Q: What does ML-HSE06 give for the (105) surface plane of tetragonal CdFe2O4 (I41/amd) (from the bulk band edges)?
A: The conduction band minimum below the vacuum level is 3.47 eV.

Q: What does ML-HSE06 give for the (111) surface plane of tetragonal ZnHoSbO (P4/nmm) (from the bulk band edges) (remark: 4f levels left out)?
A: The conduction band minimum below the vacuum level is 3.06 eV.

Task: estimate the ML-r²SCAN+rVV10 result for the (110) surface of Cs2KTaTe4 (I-42m) (from the bulk band edges).
Answer: conduction band minimum below the vacuum level 2.50 eV

Q: What does ML-r2SCAN give for the (001) surface plane of monoclinic Y2Ba2S5 (C2/m) (from the bulk band edges)?
A: The conduction band minimum below the vacuum level is 2.21 eV.

Q: What does ML-r2SCAN give for the (11-20) surface plane of rhombohedral WNd6O12 (R-3) (from the bulk band edges) (remark: 4f levels left out)?
A: The conduction band minimum below the vacuum level is 0.60 eV.

Q: What does ML-HSE06 give for the (101) surface of MgBeSe2 (I-42d) (from the bulk band edges)?
A: The conduction band minimum below the vacuum level is 3.11 eV.

Q: What does ML-HSE06 give for the (111) surface plane of tetragonal ZnMgS2 (P-4m2) (from the bulk band edges)?
A: The conduction band minimum below the vacuum level is 3.16 eV.

Q: What does ML-r2SCAN give for the (100) surface plane of orthorhombic SmLaCs2S4 (Pmma) (from the bulk band edges) (remark: 4f levels left out)?
A: The conduction band minimum below the vacuum level is 1.94 eV.

Q: What does ML-r2SCAN give for the (100) surface plane of tetragonal Ag2LiPO4 (I-4) (from the bulk band edges)?
A: The conduction band minimum below the vacuum level is 4.88 eV.

Task: estimate the ML-HSE06 result for the (11-20) surface plane of rhombohedral Pu3GeSe2S2 (R3m) (from the bulk band edges).
Answer: conduction band minimum below the vacuum level 3.54 eV

Q: What does ML-HSE06 give for the (100) surface plane of monoclinic SnSrGeO5 (C2/c) (from the bulk band edges)?
A: The conduction band minimum below the vacuum level is 3.39 eV.

Task: estimate the ML-HSE06 result for the (110) surface plane of orthorhombic ZrMgCu2O4 (Pbcm) (from the bulk band edges).
Answer: conduction band minimum below the vacuum level 2.14 eV

Task: estimate the ML-HSE06 result for the (10-3) surface plane of triclinic SnCdAg2S4 (P-1) (from the bulk band edges).
Answer: conduction band minimum below the vacuum level 4.98 eV

Q: What does ML-HSE06 give for the (011) surface plane of monoclinic LaMoO4F (P21/c) (from the bulk band edges)?
A: The conduction band minimum below the vacuum level is 3.13 eV.

Task: estimate the ML-r2SCAN result for the (010) surface of AuPt2S4 (P2/m) (from the bulk band edges).
Answer: conduction band minimum below the vacuum level 5.25 eV

Task: estimate the ML-HSE06 result for the (110) surface of Na2SrMg6B3P6N3 (P4/mmm) (from the bulk band edges).
Answer: conduction band minimum below the vacuum level 2.12 eV